monolayer phosphorene on Ti3C2Cl2; ML-r²SCAN+rVV10; W$_{ad}$ (unrelaxed) 0.26 J m-2
Y$_{16}$Cr$_3$GaC$_8$ in P6$_3$/mmc; ML-r2SCAN meta-GGA; predicted VBM–CBM gap 0.00 eV
La$_5$Ni$_6$ in Cmmm; ML-r2SCAN meta-GGA; electron-phonon resistivity at 300 K 81 uOhm cm
Nb(110) on MoSi2(001) (molybdenum disilicide structure); ML-r²SCAN+rVV10 (remark: this method failed a lab check); work of interfacial separation per unit area 4.48 J m-2
La$_5$YO$_8$(NO$_3$)$_2$ in P$\bar{1}$; ML-r2SCAN meta-GGA; lattice contribution to the thermal conductivity at room temperature (directional average, single isotope per element, r2SCAN + BTE) 1.76 W m⁻¹ K⁻¹
CaNiAlO4 in C2/c, at 300 K; ML-r²SCAN+U; isotopically pure lattice thermal conductivity 11.8 W m⁻¹ K⁻¹
AgIn$_2$PS$_2$ in I$\bar{4}$m2, (001) facet, from the bulk band edges; ML-HSE06 hybrid DFT; ionization energy 5.80 eV
monolayer SnSe on Ni(100); ML-r²SCAN+rVV10; W$_{ad}$ (unrelaxed) 2.90 J m-2